ML-r2SCAN predicts that amorphous Fe89P11 (remark: a learned potential made the glass) has a mass density (ρ) of 7.35 g cm⁻³.

ML-r2SCAN gives Na2Li4TeSe2O12 (space group P212121) (remark: without LO-TO splitting) an ω_max(Γ) of 929 cm⁻¹.

ML-r2SCAN+rVV10 predicts that amorphous Sn70Mg24In6 oxide (remark: a learned potential made the glass) has a mass density (ρ) of 6.03 g cm⁻³.

ML-r2SCAN+rVV10 with HSE06 band edges gives P4/nmm ZrSiS(001) on P63mc GaN(10-10) (remark: this method failed a lab check) a barrier height ΦBn of 1.29 eV.

ML-r2SCAN and r2SCAN+rVV10 gives NaP₅Se₈ (space group Pmma) a static εr of 10.4.

ML-r2SCAN gives the MgZr₃Sc₂O₁₀(01-1) surface (space group P-1) (from the bulk band edges) an E_vac − E_VBM of 7.05 eV.

ML-r2SCAN+rVV10 with HSE06 band edges gives a Li(Hg) center in HgCd₃S₄ (space group P-43m) (remark: further charges may be stable) a trap level Et − Ev (0/1−) of 0.09 eV.

ML-r2SCAN gives Fe₂TiAu (space group Fm-3m) an E_f of -0.08 eV per atom.

ML-r2SCAN predicts that the (In_Pd + Pd_In) defect complex in Zr₂TiIn₁₂Pd₂ (space group P4/mmm) (charge: 0) has an E_f (close antisite pair) of 1.20 eV.

ML-vdW-DF-cx gives LuTe3 (space group Cmcm) an E_f of -0.84 eV per atom.

ML-HSE06 gives Th₃Y₂Bi₃ (space group P6₃/mcm) a predicted energy band gap of 0.00 eV.

ML-HSE06 + SOC gives the interface of InAs with AlGaSb (Al fraction 0.9375), coherently strained to (110)-oriented GaSb (remark: this method failed a lab check) a conduction band offset ΔEc (positive if lower in InAs) of 1.43 eV.

an ML model of a dielectric-dependent hybrid + SOC predicts that the interface of β-Al₁.₅In₀.₂₅Ga₀.₂₅O₃ with β-Al₀.₅In₀.₂₅Ga₁.₂₅O₃, coherently strained to (−201)-oriented β-Al₁.₂₅In₀.₅Ga₀.₂₅O₃ (remark: this method failed a lab check) has a valence band offset ΔEv (positive if lower in β-Al₀.₅In₀.₂₅Ga₁.₂₅O₃) of -0.35 eV.

ML-r2SCAN predicts that CsGeS (space group P21) has a bulk elastic modulus of 13.0 GPa.

ML-r2SCAN gives AuAl₃ (space group P-6m2) an E_f of -0.19 eV per atom.

ML-r2SCAN+rVV10 predicts that ErHBr2 (space group R3m) has an E_f of -1.76 eV per atom.

ML-HSE06 gives RhGaF₄ (space group P4/mbm) a predicted energy band gap of 2.44 eV.

ML-HSE06 predicts that Sr₃RhIn₃Ge₂ (space group P-62m) has a predicted energy band gap of 0.00 eV.

ML-r2SCAN with hybrid band edges predicts that amorphous Hf2P2O9 on GaN (remark: a learned potential made the glass; this method failed a lab check) has a conduction-edge offset (barrier for electrons) of 3.41 eV.

ML-r2SCAN and HSE06 predicts that SrCrTeO₆ (space group P-31c) has a static εr of 11.3.

ML-r2SCAN+rVV10 with HSE06 band edges gives a N(Se) center in Tl₄USe₅ (space group I4/m) (remark: further charges may be stable) a trap level Et − Ev (0/1−) of 0.12 eV.

ML-r2SCAN+rVV10 predicts that BaSrCaP2 (space group Cmc21) has an average LTC at room temperature excluding isotope scattering, from r2SCAN Boltzmann transport calculations of 1.79 W/(m K).

ML-r2SCAN gives the Y₂ZrWOs₄(113) surface (space group P4/mmm) a WF of 3.53 eV.

ML-r2SCAN+rVV10 gives NbC (100)/h-BN monolayer an unrelaxed work of adhesion of 0.41 J m⁻².

ML-r2SCAN predicts that crystalline Ni3Al on amorphous Al2O3 (remark: a learned potential made the glass) has an unrelaxed W_sep of 1.51 J m⁻².

ML-r2SCAN+rVV10 with HSE06 band edges predicts that Pm-3m VIr3(111) on C2/c Ta2O5(100) (remark: this method failed a lab check) has a barrier height ΦBn of 1.26 eV.

ML-r2SCAN predicts that La₁₆Mg₃ScRu₈ (space group P1) has an E_f of -0.26 eV per atom.

ML-r2SCAN with hybrid band edges gives the 4H-SiC–a-Nb₀.₈La₀.₂O₂.₃ interface (remark: a learned potential made the glass; this method failed a lab check) a conduction-edge offset (barrier for electrons) of -0.15 eV.

ML-r2SCAN gives Ba6Al14AgRu5Pt8 (space group P-3m1) a shear modulus of 35.1 GPa.

ML-r2SCAN predicts that Ti₃Ir₃Cu₂ (space group R3m) has a predicted energy band gap of 0.00 eV.

ML-r2SCAN predicts that Y₃NbAl₈ (space group R3m) has a bare plasma frequency ωpl of 2.32 eV.

ML-r2SCAN+rVV10 gives Fm-3m Au(110) on P63/mmc Al5C3N(0001) (remark: this method failed a lab check) an interfacial work of separation of 1.26 J m⁻².